Provenance: each value below was estimated by a machine-learned model emulating the named method, and none was calculated or measured. Some random noise has been added.

We report the ML-predicted r2SCAN+rVV10 relaxed separation energy per unit area for Pd2Si (11-21) coated with Pt (001), with an amount of B equivalent to 1/4 ML at the boundary (remark: this method has passed no lab check, and failed one on pairs that react) as 3.6 J m-2.
[ML-predicted r2SCAN+rVV10] The relaxed work of separation for V (110) on Hf-terminated SrHfO3 (101) with 5.3e14 atoms/cm² of C between them (remark: this method failed a lab check: a work of adhesion's change between two substrates) is about 1.83 J m-2.
Modelling Os (0001)/C54-type TiSi2 (010) with an amount of O equivalent to 1/2 ML between film and substrate (remark: this method has passed no lab check, and failed one on pairs that react) with ML-predicted r2SCAN+rVV10, one finds that the work of separation after relaxation is 2.1 J m-2.
With exchange and correlation described by ML-predicted DFT (r2SCAN), the film-substrate work of separation (including relaxation, with the impurity remaining on the surface where it is more stable) for Cu (001) bonded to Pd2Si (11-21) with C impurities at 4.7e14 cm⁻² in between (remark: not checked against measurements) is about 2.1 J m-2.
Going by ML-predicted r2SCAN+rVV10, the relaxed work of separation for an interface holding 9.2 atoms/nm² of O between W (110) and V-terminated V3Si (001) (remark: this method has passed no lab check, and failed one on pairs that react) should be 2.4 J m-2.
Within ML-predicted r2SCAN+rVV10, the work of separation after relaxation for an interface holding Cl impurities at 7.2e14 cm⁻² between Pt (001) and WO3 (010) (remark: this method failed a lab check: a work of adhesion's change between two substrates) comes to 0.4 J m-2.
Estimated interfacial work of separation for an interface holding 4.7 atoms of Si per square nanometre between Al3Sc (111) and Sn-terminated Zr2SnC (0001) (remark: this method has passed no lab check, and failed one on pairs that react) (ML-predicted r2SCAN+rVV10): 1.5 J m-2.
For the separation energy per unit area (after relaxation, impurity kept on the side that minimizes the energy) for the Pt (111)/B-terminated ReB2 (0001) junction incorporating 9.8e14 Si atoms per square centimetre (remark: this method has passed no lab check, and failed one on pairs that react), the ML-predicted r2SCAN+rVV10 value is 2.4 J m-2.
Within ML-predicted r2SCAN+rVV10, the interfacial work of separation for the Pb (001)/rock salt-type TaN (110) boundary decorated with 8.3 atoms of H per square nanometre (remark: this method has passed no lab check, and failed one on pairs that react) comes to 0.4 J m-2.
The ML-predicted r2SCAN+rVV10 value of the relaxed work of separation for the Ru (0001)-on-La2SiO5 (-101) interface carrying a sheet density of 9.7e14 P atoms per cm² (remark: this method failed a lab check: a work of adhesion's change between two substrates) is 0.88 J m-2.
Turning to InTaO4 (010) coated with Pt3Sn (111), with 2.7e14 atoms/cm² of Zr at the boundary (remark: this method failed a lab check: a work of adhesion's change between two substrates), the ML-predicted r2SCAN+rVV10 relaxed work of separation (impurity left on the energetically preferred surface) amounts to 2.04 J m-2.
The entry for an interface holding 7.3e14 N atoms per square centimetre between In (101) and MoC (10-11) (remark: this method has passed no lab check, and failed one on pairs that react) records the ML-predicted r2SCAN+rVV10 work of separation as 1.4 J m-2.
For Ag (111) bonded to YF3 (001) with S at 0.83 monolayer coverage in between (remark: this method failed a lab check: a work of adhesion's change between two substrates), we find the ML-predicted r2SCAN+rVV10 impurity-modified work of separation to be about 0.3 J m-2.
The ML-predicted DFT (r2SCAN) number for the work of separation (relaxed, with the impurity staying on whichever surface gives the lower energy) of the Tl (0001)/Mo2C (110) boundary decorated with 5.9 C atoms per square nanometre (remark: not checked against measurements) is 0.8 J m-2.
The value we adopt for the ML-predicted r2SCAN+rVV10 work of separation after relaxation of a layer of W (110) on a substrate of MoN (10-11) with 12.8 atoms of C per square nanometre sandwiched between them (remark: this method has passed no lab check, and failed one on pairs that react) is 3.0 J m-2.
System: an interface holding 3/4 ML of Cl between Cr (110) and Zr-terminated Zr2SnC (0001) (remark: this method has passed no lab check, and failed one on pairs that react); functional: ML-predicted r2SCAN+rVV10; work of separation: 1.01 J m-2.
For the relaxed separation energy per unit area for an overlayer of Pd (111) on Mo2C (101) with C at an areal density of 7.1 nm^-2 at the buried interface (remark: not checked against measurements), the ML-predicted DFT (r2SCAN) value is 1.8 J m-2.
